Machine-learning estimates, not calculations

formula & symmetry & system & theory & remark & result \\
\hline
monoclinic ZrO$_2$ & P2$_1$/c, #14 & F interstitial defect neighboring a vanadium interstitial defect & estimated HSE06 & - & pair binding energy (positive if bound) for neutral defects 3.27 eV \\
HfO2 & Pca21 & Li on Hf's site next to Ta on Hf's site & estimated HSE06 & shallow levels aren't counted & ε(4-/6-) − E$_v$ 5.72 eV \\
cubic GaP & - & Mg substituting for Ga neighboring a F interstitial defect & ML-predicted HSE06 & - & pair binding energy (positive if bound) for neutral defects 1.45 eV \\
rutile TiO$_2$ & - & V$_{Ti}$-mediated Ni$_{Ti}$ diffusion, 2+ charge state & ML-estimated r2SCAN & - & migration barrier 1.85 eV \\
ordered zinc-blende SiGe & - & interstitial O diffusion, 2- charge state & estimated HSE06 & - & migration barrier 1.7 eV \\
4H-SiC & - & N substituting for Si neighboring a F interstitial defect & ML-estimated HSE06 & - & pair binding energy (positive if bound) for N$_{Si}^{+}$ + F$_{i}^{-}$ → (N$_{Si}$–F$_{i}$)$^{0}$ 1.57 eV \\
theta-Al$_2$O$_3$ & - & Ge substituting for Al neighboring Ni substituting for Al & ML-HSE06 & shallow levels aren't counted & donor ionization energy (+/0) 5.44 eV \\
bixbyite Sc$_2$O$_3$ & - & V$_{Sc}$-mediated Fe$_{Sc}$ diffusion, 3- charge state & ML-estimated r2SCAN & - & migration barrier 2.26 eV \\
beta-Si$_3$N$_4$ & - & S substituting for N neighboring Sb substituting for Si & ML-estimated HSE06 & - & pair binding energy (positive if bound) for S$_{N}^{+}$ + Sb$_{Si}^{+}$ → (S$_{N}$–Sb$_{Si}$)$^{2+}$ -0.68 eV \\
wurtzite ZnO & P63mc & C on O's site next to Ta on Zn's site & estimated HSE06 & shallow levels aren't counted & ε(2+/+) − E$_v$ 1.75 eV \\
fluorite-type CaF$_2$ & - & V$_{F}$-mediated Cl$_{F}$ diffusion, 1- charge state & estimated HSE06 & - & migration barrier 2.76 eV \\
rutile SnO$_2$ & P4$_2$/mnm, #136 & Al substituting for Sn neighboring Mo substituting for Sn & ML-HSE06 & shallow levels aren't counted & ε(+/0) − E$_v$ 2.5 eV \\
2H-MoS2 & P63/mmc & Ga on Mo's site next to Ta on Mo's site & estimated HSE06 & shallow levels aren't counted & ε(2-/3-) − E$_v$ 0.97 eV \\
zinc-blende ZnSe & F-43m & Ge on Zn's site next to In on Zn's site & estimated HSE06 & shallow levels aren't counted & ε(3+/+) − E$_v$ 1.04 eV \\
zinc-blende InP & F-43m, #216 & Zn substituting for In neighboring a Be interstitial defect & ML-HSE06 & - & pair binding energy (positive if bound) for Fermi energy at the conduction band edge 1.03 eV \\
C & Fd-3m & Mo on C's site next to P on C's site & ML-predicted HSE06 & - & pair binding energy (positive if bound) for Mo$_{C}^{2+}$ + P$_{C}^{+}$ → (Mo$_{C}$–P$_{C}$)$^{3+}$ -2.85 eV \\